Machine-learning estimates, not calculations

According to ML-predicted r2SCAN, Cl on interstitial sites in the +1 charge state in MgO [Fm-3m] (rock-salt) has an energy barrier for diffusion (excluding formation) of 1.43 eV.
According to estimated r2SCAN, Pt atom at an interstitial site [+2] in GeO2 [P42/mnm] (rutile) has a migration barrier of 1.13 eV.
According to ML-estimated r2SCAN, Ta migration by the interstitial mechanism in SiC [P63mc] (4H, charge +1) has an energy barrier for diffusion (excluding formation) of 2.64 eV.
At the estimated HSE06 level, interstitially diffusing Sn in charge state +2 in YF3 [Pnma] (orthorhombic) shows a long-range migration barrier of 1.41 eV.
At the ML-predicted HSE06 level, K_Ga + V_Ga complex carrying total charge -5 in wurtzite GaN shows an activation energy for migration of 2.5 eV.
According to ML-predicted r2SCAN, the interstitial P atom in charge state -1 in Cu2O (cuprite) has a diffusion barrier of 0.8 eV.
At the ML-predicted r2SCAN level, Fe on interstitial sites with charge 0 in tetragonal ZrO2 shows a diffusion barrier of 1.43 eV.
According to surrogate r2SCAN, interstitially diffusing Ge, q = +2 in BN (zinc-blende) has a long-range migration barrier of 2.77 eV.
According to ML-predicted r2SCAN, the In interstitial carrying total charge +3 in zircon, ZrSiO4 has a migration enthalpy of 0.36 eV.
At the surrogate r2SCAN level, C on interstitial sites in charge state +2 in La2O3 (hexagonal) shows a migration barrier of 1.34 eV.
According to estimated r2SCAN, interstitial N diffusion in ZnO [P63mc] (wurtzite, charge +3) has an activation energy for migration of 1.55 eV.
At the surrogate HSE06 level, migration of interstitial Ca in WS2 [P63/mmc] (bulk 2H, charge +2) shows a migration energy of 1.34 eV.
According to ML-estimated r2SCAN, Re_Si–V_Si pair carrying total charge +1 in Si (diamond-cubic) has a migration barrier of 2.01 eV.
At the ML-estimated r2SCAN level, vacancy-assisted Fe on Ta sites (with V_Ta) in Ta (bcc) shows an activation energy for migration of 1.21 eV.
At the surrogate r2SCAN level, Te on interstitial sites [+2] in orthorhombic Si2N2O shows a migration energy of 1.01 eV.
At the ML-predicted r2SCAN level, the Mo interstitial, q = +3 in bixbyite In2O3 shows a long-range migration barrier of 1.7 eV.
At the ML-predicted r2SCAN level, Fe_Ga–V_Ga pair in the -3 charge state in GaAs [F-43m] (zinc-blende) shows a migration barrier of 1.97 eV.
At the ML-estimated HSE06 level, interstitial Pd atoms [+2] in ZnSe (zinc-blende) shows an energy barrier for diffusion (excluding formation) of 0.65 eV.
According to ML-HSE06, interstitial Mo, q = +4 in SnO2 [P42/mnm] (rutile) has an energy barrier for diffusion (excluding formation) of 1.45 eV.
At the ML-r2SCAN level, Cu_N bound to a nearest-neighbour N vacancy in ZrN (rock-salt) shows an energy barrier for diffusion (excluding formation) of 3.61 eV.
At the ML-r2SCAN level, vacancy-assisted Ba on Al sites (with V_Al) in the -4 charge state in α-Al2O3 shows a migration enthalpy of 2.91 eV.
According to ML-estimated HSE06, interstitially diffusing F in the +1 charge state in SrTiO3 (tetragonal) has a kinetic barrier to long-range diffusion of 2.27 eV.
At the ML-predicted HSE06 level, mobile interstitial Mo with charge +1 in zinc-blende ZnTe shows a migration barrier of 1.15 eV.
According to surrogate r2SCAN, the +3 state of P_int in hafnon, HfSiO4 has a rate-limiting migration barrier of 1.85 eV.